Surrogate-model predictions

When CdS(110) (F$\bar{4}$3m)/ZnCl$_2$(010) (Pna2$_1$) is calculated with ML-estimated r2SCAN+rVV10, the work of separation W$_{sep}$ is 0.6 J/m².

We ran ML-estimated r2SCAN+rVV10 on TaSe$_3$(001) (P2$_1$/m)/Pd(100) (Fm$\bar{3}$m) and found that its work of separation W$_{sep}$ is 1.9 J/m².

When Fm-3m Au(110) on I4/mmm Sm2O2Te(102) is calculated with ML-estimated r2SCAN+rVV10 (remark: this method failed a lab check: work of separation), the work of separation W$_{sep}$ is 1.23 J/m².

When IrO$_2$(101) (P4$_2$/mnm)/GaN(110) (F$\bar{4}$3m) is calculated with ML-estimated r2SCAN+rVV10 (remark: this method failed a lab check: work of separation), the work of separation W$_{sep}$ is 2.45 J/m².

We ran ML-estimated r2SCAN+rVV10 on YGa$_2$(0001) (P6/mmm)/VRh$_3$(110) (Pm$\bar{3}$m) and found that its work of separation W$_{sep}$ is 4.11 J/m².

We ran ML-estimated r2SCAN+rVV10 on P42/mnm V8N(110) on Amm2 BaTiO3(100) (remark: this method failed a lab check: work of separation) and found that its work of separation W$_{sep}$ is 2.95 J/m².

We ran ML-estimated r2SCAN+rVV10 on ZnPtF$_6$(01$\bar{1}$2) (R$\bar{3}$)/TcP$_3$(100) (Pnma) and found that its work of separation W$_{sep}$ is 0.87 J/m².

We ran ML-estimated r2SCAN+rVV10 on ThP(100) (Fm$\bar{3}$m)/Ti(0001) (P6$_3$/mmc) and found that its work of separation W$_{sep}$ is 2.73 J/m².

When the HfGeO$_4$(001) (scheelite structure)/Mo(110) interface is calculated with ML-estimated r2SCAN+rVV10 (remark: this method failed a lab check: a work of adhesion's change between two substrates), the work of separation W$_{sep}$ is 2.42 J/m².

We ran ML-estimated r2SCAN+rVV10 on the GaPO$_4$(01$\bar{1}$2) (berlinite structure)/Cu(111) interface (remark: this method failed a lab check: a work of adhesion's change between two substrates) and found that its work of separation W$_{sep}$ is 0.88 J/m².

When I4/mmm Sr3Ti2O7(001) on P4/nmm BaHCl(001) is calculated with ML-estimated r2SCAN+rVV10, the work of separation W$_{sep}$ is 0.28 J/m².

When P63/mmc C(0001) on P21/m V2O5(001) is calculated with ML-estimated r2SCAN+rVV10 (remark: this method failed a lab check: work of separation), the work of separation W$_{sep}$ is 0.32 J/m².

We ran ML-estimated r2SCAN+rVV10 on Pm-3m SrHg(110) on Pnma GeSe(001) (remark: this method failed a lab check: work of separation) and found that its work of separation W$_{sep}$ is 1.2 J/m².

When VB(010) (Cmcm)/Ba$_2$NF(01$\bar{1}$2) (R$\bar{3}$m) is calculated with ML-estimated r2SCAN+rVV10 (remark: this method failed a lab check: work of separation), the work of separation W$_{sep}$ is 0.55 J/m².

When AuSn(10$\bar{1}$0) (P6$_3$/mmc)/Mn$_3$Ga(001) (I4/mmm) is calculated with ML-estimated r2SCAN+rVV10, the work of separation W$_{sep}$ is 2.38 J/m².

When Ni(001) on B-ended MoB2(0001) (rhombohedral MoB2 structure) is calculated with ML-estimated r2SCAN+rVV10 (remark: this method has passed no lab check, and failed one on pairs that react), the work of separation W$_{sep}$ is 4.83 J/m².

We ran ML-estimated r2SCAN+rVV10 on P-6m2 MoP(10-11) on R-3m KNdS2(10-11) (remark: this method failed a lab check: work of separation) and found that its work of separation W$_{sep}$ is 1.01 J/m².

We ran ML-estimated r2SCAN+rVV10 on Hf$_5$Ge$_3$(10$\bar{1}$0) (P6$_3$/mcm)/Ga$_2$Se$_3$(010) (Cc) (remark: this method failed a lab check: work of separation) and found that its work of separation W$_{sep}$ is 2.44 J/m².

When Na(110) (Im$\bar{3}$m)/ErMg(110) (Pm$\bar{3}$m) is calculated with ML-estimated r2SCAN+rVV10, the work of separation W$_{sep}$ is 0.88 J/m².

When LaRh(010) (Cmcm)/NaInSe$_2$(10$\bar{1}$4) (R$\bar{3}$m) is calculated with ML-estimated r2SCAN+rVV10 (remark: this method failed a lab check: work of separation), the work of separation W$_{sep}$ is 1.32 J/m².

We ran ML-estimated r2SCAN+rVV10 on the WO$_2$(100) (tugarinovite structure)/Ga(010) interface (remark: this method has passed no lab check, and failed one on pairs that react) and found that its work of separation W$_{sep}$ is 1.48 J/m².

We ran ML-estimated r2SCAN+rVV10 on WP$_2$(010) (Cmc2$_1$)/Mo$_2$GaC(0001) (P6$_3$/mmc) and found that its work of separation W$_{sep}$ is 3.56 J/m².

We ran ML-estimated r2SCAN+rVV10 on TmAu(100) (Pm$\bar{3}$m)/NbC(100) (Fm$\bar{3}$m) and found that its work of separation W$_{sep}$ is 2.72 J/m².

When Zr$_2$Se(010) (Pnnm)/MnPd(110) (P4/mmm) is calculated with ML-estimated r2SCAN+rVV10, the work of separation W$_{sep}$ is 2.99 J/m².

When Im-3m Ra(100) on P42/n Hf3Ge(110) is calculated with ML-estimated r2SCAN+rVV10, the work of separation W$_{sep}$ is 1.44 J/m².

When KLaO$_2$(0001) (R$\bar{3}$m)/Cu$_2$GeS$_3$(010) (Cc) is calculated with ML-estimated r2SCAN+rVV10, the work of separation W$_{sep}$ is 0.35 J/m².

We ran ML-estimated r2SCAN+rVV10 on SrGa$_4$O$_7$(100) (C2/c)/Te(10$\bar{1}$0) (P3$_1$21) and found that its work of separation W$_{sep}$ is 0.44 J/m².

When TlBiTe$_2$(0001) (R$\bar{3}$m)/YCuS$_2$(001) (Pnma) is calculated with ML-estimated r2SCAN+rVV10, the work of separation W$_{sep}$ is 0.36 J/m².

When Cd(10$\bar{1}$0) (P6$_3$/mmc)/CaZrO$_3$(010) (Pnma) is calculated with ML-estimated r2SCAN+rVV10 (remark: this method failed a lab check: work of separation), the work of separation W$_{sep}$ is 0.83 J/m².

We ran ML-estimated r2SCAN+rVV10 on CoGa$_3$(111) (P4$_2$/mnm)/Ti$_3$O(0001) (P$\bar{3}$1c) and found that its work of separation W$_{sep}$ is 3.79 J/m².

We ran ML-estimated r2SCAN+rVV10 on CaHBr(001) (P4/nmm)/CdZnTe$_2$(001) (P$\bar{4}$m2) [zincblende (100)] and found that its work of separation W$_{sep}$ is 0.16 J/m².

When P6/mmm SrAg5(0001) on R-3 NaBiO3(0001) is calculated with ML-estimated r2SCAN+rVV10 (remark: this method failed a lab check: work of separation), the work of separation W$_{sep}$ is 2.48 J/m².